# A fitted model's guesses for possibly hypothetical materials (not first-principles results)

Compound & Space group & Case & Functional & Heat capacity weighted anharmonic linewidth percent of frequency \\
\hline
La2CoWO6 & #14 & 300 K & ML-r2SCAN+U & 2.81 \\
SrSnS3 & Pbam & at 300 K & ML-r2SCAN meta-GGA & 2.45 \\
CdCa$_{3}$Si$_{4}$O$_{12}$ & Pm & for T = 300 K & ML-r2SCAN meta-GGA & 3.51 \\
MgRuO4 & P2/c & at 300 K & ML-r2SCAN meta-GGA & 1.65 \\
Lu$_{4}$Sc$_{4}$Al$_{2}$Cr$_{2}$O$_{21}$ & P2$_{1}$/c & for T = 300 K & ML-r2SCAN+U & 2.97 \\
RbCrGeSe$_{2}$S$_{2}$ & R3 & for T = 300 K & ML-r2SCAN meta-GGA & 1.78 \\
Cs2UTeO7 & Ama2 & at 300 K & ML-r2SCAN meta-GGA & 3.41 \\
Ag3TaTe3O & P1 & at 300 K & ML-r2SCAN+rVV10 & 4.77 \\